Approximate values: calculated results with some random noise added.

In approximate r2SCAN+rVV10, the work of adhesion W$_{adh}$ for rigid separation associated with monolayer MoSSe (S side down) on Ru(10-10) is about 1.4 J m⁻².
As for Na in W at 850 K, the grain boundary segregation free energy with approximate r2SCAN comes out at -1.3 eV.
Next is HgCdTe$_{2}$(100) [zincblende (110)] with a PbZrO$_{3}$(100) overlayer, where approximate r2SCAN+rVV10 with HSE06 band edges puts the CBM of PbZrO$_{3}$ relative to HgCdTe$_{2}$ at 2.49 eV.
The approximate r2SCAN data give the interfacial segregation energy relative to bulk Al$_{0.25}$Ga$_{0.75}$N for a substitutional Ge impurity (Al or Ga site) at the Al$_{0.25}$Ga$_{0.75}$N/GaN(0001) interface (areal density 0.95 × 10¹⁴ cm⁻²) as -0.1 eV.
The CBM of AlAs$_{0.3125}$P$_{0.5}$Sb$_{0.1875}$ relative to GaAs for GaAs/AlAs$_{0.3125}$P$_{0.5}$Sb$_{0.1875}$ on a (110) GaAs substrate, according to approximate HSE06 + spin-orbit coupling, is about -0.3 eV.
Approximate r2SCAN+rVV10 predicts the work of adhesion W$_{adh}$ for rigid separation for the VTe$_{2}$/1L-WSe$_{2}$ junction to be 0.2 J m⁻².
The predicted interfacial segregation energy relative to bulk In$_{0.5}$Ga$_{0.5}$As for In$_{0.5}$Al$_{0.5}$As on (001) In$_{0.5}$Ga$_{0.5}$As with P substitution for As at the interface (areal density 1.44 × 10¹⁴ cm⁻²), using approximate r2SCAN, is about -0.09 eV.
For an aluminum vacancy neighboring a nitrogen substitutional on oxygen in sapphire (aluminum oxide) (remark: N_O–v_Al(-4) may not be converged; N_O–v_Al can rearrange into a lower defect), approximate HSE06 gives the (4-/3-) charge transition level below the CBM as about 3.69 eV.
In the approximate HSE06 + spin-orbit coupling description of ZnSe/ZnSe$_{0.5625}$S$_{0.4375}$ on a (001) ZnSe substrate, the CBM of ZnS$_{0.4375}$Se$_{0.5625}$ relative to ZnSe is about 0.2 eV.
Property: grain boundary segregation free energy; system: Ti in Al at 600 K; approximate r2SCAN value: -0.45 eV.
The formation energy of a vacancy obtained with approximate r2SCAN for vacancy-assisted diffusion of substitutional platinum on silver sites in silver (Fm$\bar{3}$m, no. 225, fcc) is about 0.8 eV.
For the ScGa$_{2}$/InP(110) interface (remark: this method failed its lab check), approximate r2SCAN with HSE06 band edges gives the hole injection barrier as 1.20 eV.
Approximate r2SCAN+rVV10 puts the work of adhesion W$_{adh}$ for rigid separation for the Y(0001)/1L-Bi$_{2}$Se$_{3}$ junction (remark: the sheet didn't stay whole) at 5.1 J m⁻².
